Surrogate-model predictions

SrMg(100) with an YAg(100) overlayer; surrogate r2SCAN+rVV10; work of separation 1.93 J/m²
tetragonal GeO2(100) with a Pt(111) overlayer; surrogate r2SCAN+rVV10 (remark: this method failed a lab check: work of separation); work of separation 0.69 J/m²
NdCd(110) with a Ta2C(0001) overlayer; surrogate r2SCAN+rVV10; work of separation 3.11 J/m²
C40-structured TaSi2(11−21)/CuPd(110) interface; surrogate r2SCAN+rVV10 (remark: this method has passed no lab check, and failed one on pairs that react); work of separation 3.69 J/m²
rhombohedral Ga2O3(01-12) with a TaB2(0001) overlayer; surrogate r2SCAN+rVV10 (remark: this method failed a lab check: work of separation); work of separation 3.29 J/m²
HfSe3(001) with a HfSiO4(101) overlayer; surrogate r2SCAN+rVV10; work of separation 0.45 J/m²
TbNiSb(110) with a NiAs(10-10) overlayer; surrogate r2SCAN+rVV10 (remark: this method failed a lab check: work of separation); work of separation 1.8 J/m²
Ac(110) with a NbC(100) overlayer; surrogate r2SCAN+rVV10; work of separation 1.66 J/m²
Pb3O4(100) with a PdAs2(110) overlayer; surrogate r2SCAN+rVV10 (remark: this method failed a lab check: work of separation); work of separation 0.85 J/m²
C2/m Pt3Si(110) on Fm-3m Rh(100); surrogate r2SCAN+rVV10; work of separation 4.22 J/m²
monoclinic MoO2(100) with a Zr3Al3C5(0001) overlayer; surrogate r2SCAN+rVV10; work of separation 2.78 J/m²
ScRh3(100) with a PtSn(10-10) overlayer; surrogate r2SCAN+rVV10; work of separation 3.02 J/m²